monoclinic RbPtAg (Pc) by ML-r2SCAN => E_f -0.1 eV/atom
orthorhombic Y3Ac4Ge4 (Immm) by ML-r2SCAN => E_f -0.7 eV/atom
monoclinic Yb2Co3O8 (C2) by ML-r2SCAN => E_f -2.1 eV/atom
monoclinic AgW3O9F (Cc) by ML-r2SCAN => E_f -2.1 eV/atom
cubic Nb3Zn2N (P4_132) by ML-r2SCAN => E_f -0.6 eV/atom
tetragonal ErFe2Ga2C (P4/mmm) by ML-r2SCAN => E_f -0.3 eV/atom
orthorhombic Tm10Zr4O23 (Amm2) by ML-r2SCAN => E_f -3.9 eV/atom
monoclinic ordered Sr0.5Ca0.5S (P2_1/m) by ML-HSE06+D3 => E_f -2.4 eV/atom